According to ML-r2SCAN+rVV10, Al and B on each other's sites in B7AlSb8 (F-43m) (charge: 0) has a swap energy ΔE_swap for two nearby atoms of 0.76 eV. According to ML-r2SCAN and r2SCAN+rVV10, TbGeSe3 (R-3) has a low-frequency dielectric constant of 11.9. At the ML-GW (G₀W₀@r2SCAN) level, LiFe3O2Cl6 (P-3m1) shows an estimated energy gap of 2.64 eV. According to ML-r2SCAN+rVV10 with HSE06 band edges, a FeB-type ZrGe(010)/monoclinic Nb2O5(110) stack (remark: this method failed a lab check) has a Schottky barrier height for electrons of 0.35 eV. According to ML-r2SCAN+rVV10, non-crystalline 36.8SnO2–34.6ZnO–20.5ZrO2–8.1Al2O3 (mol%) (remark: a learned potential made the glass) has an energy of formation from the elements of -2.32 eV per atom. According to ML-r2SCAN+rVV10 with HSE06 band edges, Cu3Au(111)/1L-GaSe (remark: this method failed a lab check) has a Schottky barrier height for electrons of 0.77 eV. At the ML-HSE06 with spin–orbit coupling level, InP/Al0.5625Ga0.4375As on InP(001) (remark: this method failed a lab check) shows a ΔE_c (Al0.5625Ga0.4375As relative to InP) of 0.44 eV. At the ML-r²SCAN level, the (31-2) surface of Co4MnO8 (C2/m) shows an E_surf of 1.25 J m-2.